ML-HSE06+SOC gives In0.0625Al0.6875Ga0.25Sb/InAs on InP(001) (remark: this method failed a lab check) a hole barrier from the first layer into the second of 0.5 eV.

ML-r²SCAN gives a (331)-oriented surface of GaZnZrSc [F-43m, No. 216] a work function of 3.7 eV.

ML-r2SCAN with HSE06 band edges gives the MgIr<sub>2</sub>/4H-SiC(0001) interface (remark: this method failed a lab check) an electron barrier of 1.4 eV.

ML-r2SCAN+rVV10 predicts that a (0001)-oriented surface of LaSeCl [R-3m, No. 166] has an ionization energy of 6.7 eV.

ML-r2SCAN+U predicts that the (001) surface of LuCu6Nb7O22 [C2] has a surface energy of 0.9 J/m².

an ML model of the study of adsorption in HSE06 (starting from r2SCAN's structures) predicts that a (10-12)-oriented surface of Rh<sub>3</sub>Fe<sub>2</sub>Sc [P-3m1, No. 164] has an adsorption energy of H by HSE06 of -0.9 eV.

ML-r2SCAN+rVV10 gives Ge<sub>10</sub>Te<sub>64</sub>Zr<sub>26</sub> glass (remark: a learned potential made the glass) a Young's modulus of 29 GPa.

ML-r2SCAN+rVV10 gives AlInTl<sub>2</sub>Te<sub>4</sub> [P4/nbm, No. 125] a bulk modulus of 27 GPa.

ML-r²SCAN gives a neutral Se vacancy in Ca4In2Te2Se5 [P4/mbm] (Se-rich) a formation energy of 2.2 eV.

ML-r2SCAN+U and HSE06 predicts that Al<sub>2</sub>Nd<sub>12</sub>Ge<sub>3</sub>O<sub>28</sub> [P2<sub>1</sub>, No. 4] has a static dielectric constant of 17.

ML-r2SCAN+rVV10 predicts that Si<sub>3</sub>Br<sub>6</sub>Cl<sub>2</sub> [F-43c, No. 219] has a bulk modulus of 8 GPa.

ML-r2SCAN on a learned potential's paths predicts that vacancy-mediated ruthenium self-diffusion in Sn<sub>2</sub>Ru<sub>3</sub>Sc<sub>2</sub> [I4/mmm, No. 139] (path: the easiest) has a migration barrier of 2.3 eV.

ML-DD-RSH-CAM predicts that a zirconium-for-lanthanum substitution (ZrLa) in In<sub>3</sub>LaO<sub>6</sub> [P1, No. 1] (remark: further charges may be stable) has a transition level above valence band (+1/0) of 4.1 eV.

ML-HSE06 predicts that Fe<sub>2</sub>Cd<sub>3</sub>TeSe<sub>4</sub> [P-31m, No. 162] has an estimated band gap of 1.3 eV.

ML-r2SCANh predicts that RbNd2CuS4 [Cmcm, orthorhombic] (remark: 4f levels left out) has an estimated band gap of 1.8 eV.

ML-r2SCAN+rVV10 with HSE06 band edges gives Ta(110) on top of KTaO<sub>3</sub>(110) an electron barrier of -0.4 eV.

ML-r²SCAN gives TiYO<sub>3</sub> [Pnma, No. 62] an electron effective mass of 2.5 electron masses.

ML-r2SCAN+D4 gives Ir<sub>2</sub>La<sub>4</sub>S [C2/m, No. 12] an estimated band gap of 0.0 eV.

ML-r2SCAN+rVV10 with HSE06 band edges predicts that HfS<sub>2</sub> monolayer on an Al(100) electrode (remark: this method failed a lab check) has an electron barrier of 0.3 eV.

ML-r2SCAN+rVV10 gives Y<sub>2</sub>Si<sub>3</sub>PtSe<sub>13</sub> [P6<sub>3</sub>/m, No. 176] (temperature: 300) a mean lattice thermal conductivity with one isotope of each element at 300 K by the Boltzmann equation in r2SCAN of 0.7 W/(m K).

ML-r2SCAN with HSE06 band edges predicts that a calcium-for-aluminum substitution (CaAl) in aluminum(III) oxide [Pna2<sub>1</sub>, No. 33] (remark: further charges may be stable) has a transition level above valence band (+1/0) of 0.7 eV.

ML-HSE06 predicts that Sb<sub>2</sub>SiSe<sub>5</sub> [P-1, No. 2] has an estimated band gap of 1.7 eV.

ML-r2SCAN+rVV10 gives P<sub>26</sub>Sr<sub>17</sub>Te<sub>57</sub> glass (remark: a learned potential made the glass) a Young's modulus of 22 GPa.

an ML model of a dielectric-dependent hybrid+SOC gives β-In<sub>0.5</sub>Al<sub>1.5</sub>O<sub>3</sub>/β-Ga<sub>1.5</sub>Al<sub>0.5</sub>O<sub>3</sub> grown on β-Al<sub>0.25</sub>Ga<sub>1.75</sub>O<sub>3</sub>(−201) (remark: this method failed a lab check) a hole barrier from the first layer into the second of 0.0 eV.

ML-r²SCAN gives Sn<sub>2</sub>Ni<sub>9</sub>Hf [P4/mmm, No. 123] a shear modulus of 90 GPa.

ML-r²SCAN predicts that Sc<sub>5</sub>YAs<sub>6</sub> [C2/m, No. 12] has a phonon-limited resistivity at 300 K of 20 μΩ cm.

ML-r2SCAN+D3 gives As<sub>23</sub>S<sub>15</sub>Si<sub>62</sub> glass (remark: a learned potential made the glass) a formation energy of -0.3 eV/atom.

ML-PBEsol gives Sn<sub>2</sub>CuCo<sub>2</sub>VSr [Cmcm, No. 63] a bulk modulus of 96 GPa.

ML-r2SCAN+rVV10 predicts that fcc Pd(100)/cubic ScPdSb(110) (remark: this method failed a lab check) has a work of separation of 3.4 J/m².

ML-HSE06 gives C<sub>12</sub>H<sub>11</sub>Cl<sub>2</sub>CuN<sub>3</sub> [P312, No. 149] an estimated band gap of 3.1 eV.

ML-r2SCAN+rVV10 predicts that amorphous Si45Al20Y20Ti15 oxide (remark: a learned potential made the glass) has a formation energy of -3.3 eV/atom.

ML-HSE06+SOC predicts that InP<sub>0.0625</sub>As<sub>0.9375</sub>/AlAs grown on InP(001) (remark: this method failed a lab check) has a hole barrier from the first layer into the second of 0.5 eV.